Estimated by a model fitted to DFT

4H-SiC in P63mc, complex of a titanium atom occupying a silicon site and an extra, interstitial copper atom; ML-HSE06 (remark: shallow levels aren't counted); (0/-1) level measured from the valence band maximum 2.67 eV
polar orthorhombic HfO2 in Pca2_1, vanadium interstitial paired with Mn at the Hf position; ML-HSE06 (remark: shallow levels aren't counted); transition level (+5/+4) below E_c 5.99 eV